Estimated by a model fitted to DFT

formula & space group & case & theory & remark & result \\
\hline
3C-silicon carbide & F-43m & Ge_Si-Cr_i associate & ML-HSE06 & shallow levels aren't counted & transition level above valence band (+3/+2) 0.18 eV \\
o-hafnia & Pca2_1 & As_Hf-Ta_Hf associate & ML-estimated HSE06 & shallow levels aren't counted & transition level above valence band (0/-2) 4.68 eV \\
theta-aluminum oxide & C2/m & N_O-Na_i associate & surrogate HSE06 & shallow levels aren't counted & transition level above valence band (+1/0) 1.88 eV \\
beta-silicon nitride & P6_3/m & La_Si-Ti_Si associate & ML-HSE06 & shallow levels aren't counted & transition level above valence band (-1/-2) 4.24 eV \\